ML estimates for materials that may not exist (not calculations).

## Zr$_2$RePt (Fm$\bar{3}$m)
ML-r²SCAN results
B$_0$: 198 GPa

## Ba$_3$SiGe$_2$Sb$_4$As$_2$ (I2$_1$3), oxygen substituting for antimony, in the growth that favours it most
ML-r²SCAN with HSE06 band edges results
remark: further charges may be stable
ΔH$_f$ (E$_F$ = E$_{VBM}$ + E$_g$/2): 2.33 eV

## Al$_{17}$O$_{21}$N$_3$ (P1), bromine substituting for oxygen, in the growth that favours it most
ML-r²SCAN with HSE06 band edges results
remark: further charges may be stable
ΔH$_f$ (E$_F$ = E$_{VBM}$ + E$_g$/2): 3.04 eV

## SrAg$_2$SiS$_4$(10$\bar{1}$) surface (P$\bar{1}$)
ML-r²SCAN results
surface energy σ: 0.34 J/m²

## Te$_2$S$_5$(10$\bar{2}$) surface (P2$_1$/c)
ML-r²SCAN+rVV10 results
surface energy σ: 0.19 J/m²

## Be$_2$Ga$_2$O$_5$ (Ima2)
ML-r²SCAN results
formation energy: -2.33 eV atom⁻¹

## C8H15ClN2O (P-1)
ML-r²SCAN+rVV10 results
m$_h$: 9.8 m_e

## K$_2$WOF$_6$(20$\bar{1}$) surface (Cm)
ML-r²SCAN+U results
surface energy σ: 0.17 J/m²

## YCuAs2 (I4/mmm)
ML-r²SCAN results
predicted electronic band gap: 0.00 eV

## ZrTe7Se8O32 (P1), (01-1) surface, from the bulk band edges
ML-r²SCAN results
ionization potential: 6.71 eV

## monolayer phosphorene/RuAl(110)
ML-r²SCAN+rVV10 results
unrelaxed W$_{sep}$: 3.83 J/m²

## CrWTa₂C₃ (#8)
ML-r²SCAN results
shear modulus G: 162 GPa

## melt-quenched amorphous Sb$_5$Se$_{33}$Si$_4$Te$_{58}$
an ML model of a learned potential results
ρ: 5.20 g cm⁻³

## ZrO$_2$ (Pbca), chromium substituting for zirconium
ML-HSE results
remark: further charges may be stable
ε(0/-1) − E$_v$: 1.70 eV

## TlSF$_5$ (Cm)
ML-r²SCAN results
m$_h$: 3.3 m_e

## C$_{11}$H$_8$ClN$_5$O$_7$ (P$\bar{1}$)
ML-r²SCAN+rVV10 results
remark: without LO-TO splitting
highest Γ-point phonon frequency: 3108 cm-1